Surrogate-model predictions

When Fd-3m ZnGa2O4(110) on a P4_2/nmc HfO2(001) substrate is calculated with ML-predicted r2SCAN+rVV10, the work of separation is 1.57 J/m^2.

When P63/mmc InSe(0001) on P-3m1 SnS2(0001) is calculated with ML-predicted r2SCAN+rVV10, the work of separation is 0.19 J/m^2.

When P6_3/mmc Os(10-10) on a P-3m1 Ti2O(01-11) substrate is calculated with ML-predicted r2SCAN+rVV10, the work of separation is 5.08 J/m^2.

When I4_1/amd Sn(101) on a Pm-3m FeCo(110) substrate is calculated with ML-predicted r2SCAN+rVV10, the work of separation is 2.94 J/m^2.